Neural-network predictions (not simulated directly):

Calculations on the (10-4) surface plane of monoclinic Ga2O18Se6Zn3 (space group P21/c, #14) with ML-DFT (r2SCAN) yield an ionization potential of 6.75 eV.